Surrogate-model predictions for possibly hypothetical materials (not simulated directly):

Task: estimate the ML-r2SCAN result for zinc carbodiimide (011̄2) (No. 166) (from the bulk band edges).
Answer: ionization potential 5.60 eV

Q: What does ML-r2SCAN with HSE06 band edges give for Sc vacancy in Sc2Pt2SnTe (I-42d) (remark: further charges may be stable)?
A: The transition level above valence band (+1/0) is 0.01 eV.

Task: estimate the ML-PBEsol result for FePd₂Be₁₅ (0001) (No. 156).
Answer: surface energy 2.22 J/m²

Q: What does ML-r2SCAN give for RbCdGaF6 (Imma)?
A: The formation energy is -2.84 eV per atom.

Task: estimate the ML-r2SCAN with HSE06 band edges result for RhSn on a ZnS (001) substrate (remark: this method failed a lab check).
Answer: electron barrier 1.64 eV

Q: What does ML-r2SCAN with HSE06 band edges give for the Tlᵢ defect in FrTl₂F₇ (No. 65) (in the growth environment that most promotes this defect) (remark: further charges may be stable)?
A: The formation energy with Fermi level in mid gap is -0.92 eV.

Task: estimate the ML-r2SCAN result for Ca₅SmMg₆Be₂Co₂ (No. 139) (remark: 4f levels left out).
Answer: predicted band gap 0.00 eV

Q: What does ML-r2SCAN+rVV10 with HSE06 band edges give for the α-Ta (110)/cubic ZnSe (100) interface (remark: this method failed a lab check)?
A: The electron barrier is 1.20 eV.

Task: estimate the ML-r2SCAN result for cadmium tin diarsenide (110) (No. 122).
Answer: adsorption energy of OOH by r2SCAN 3.49 eV

Q: What does ML-r2SCAN give for ThOs4B4 (P42/n)?
A: The formation energy is -0.46 eV per atom.

Q: What does ML-HSE06 + spin-orbit coupling give for Al0.8125Ga0.1875P/In on In0.3125Ga0.6875As(001) (remark: this method failed a lab check)?
A: The electron barrier from the first layer into the second is 0.05 eV.

Task: estimate the ML-r2SCAN+rVV10 result for BiGeTe3 (P-31m) (at 300 K).
Answer: isotopically pure lattice thermal conductivity 1.99 W/(m K)

Q: What does ML-r2SCAN+rVV10 with HSE06 band edges give for a tetragonal Y₂Ge₂O₇ (001)/trigonal CaMg₂N₂ (101̄1) heterostructure?
A: The valence offset (film less substrate) is -3.75 eV.

Task: estimate the ML-r2SCAN result for the (101) surface of HfTi3Fe4Sb4 (I-42m).
Answer: work function 3.94 eV

Q: What does ML-r2SCAN give for a-Al₂O₃ covered by crystalline Ti₃Tl, interfacial oxygen 4.5 nm⁻² (remark: a learned potential made the glass; this method failed a lab check)?
A: The effective work function is 3.81 eV.

Task: estimate the ML-r2SCAN+rVV10 result for Rb₃Mg₂NpS₆ (No. 12).
Answer: hole mass 9.2 m_e